Crystal	Symmetry	Functional	Remark	Result
CaRh3Si2	Imma	ML-DFT (r2SCAN)	-	ħω_p,min 2.52 eV
GaInK$_2$Te$_4$	I$\bar{4}$	ML-r2SCAN+rVV10	-	ab-plane effective electron mass 0.49 m₀
Sc7Si3Pt9	P21212	ML-DFT (r2SCAN)	-	elastic constant C$_{33}$ 245 GPa
Cu3RbS2	P1	ML-DFT (r2SCAN)	-	Debye velocity 1.86 km s⁻¹
Li7TaO6	R3	ML-DFT (r2SCAN)	-	vibrational Helmholtz free energy at 100 K 76.8 meV per atom
YLa$_2$O$_3$	C2/m	ML-r2SCAN+rVV10	-	volume-normalised absorption cross-section of a small spherical particle in water over 700–1350 nm 5.95 μm²/μm³
Ga$_3$Pt$_2$Ge	Pn$\bar{3}$m	ML-DFT (r2SCAN)	-	absorptance averaged over the solar spectrum in the opaque limit 28.8 %
Eu$_3$Ni$_2$As$_4$Pd$_2$	Pmmm	ML-DFT (r2SCAN)	probably metallic, and in good metals electrons carry most of the heat	lower limit of lattice thermal conductivity 0.663 W/(m K)
NiY$_2$Si$_2$	C2/m	ML-DFT (r2SCAN)	-	ν 0.231
Ni$_4$RuFeSc$_2$	Amm2	ML-DFT (r2SCAN)	-	elastic constant C$_{13}$ 112 GPa
R-3m Sr2NI(10-14) on P42/mnm GeO2(110)	-	ML-r2SCAN+rVV10	-	potential step due to the interface dipole -2.27 eV
Na4Zr2Si3O12	R-3c	ML-DFT (r2SCAN)	-	electron effective mass m$_e$* along the c direction 0.73 m₀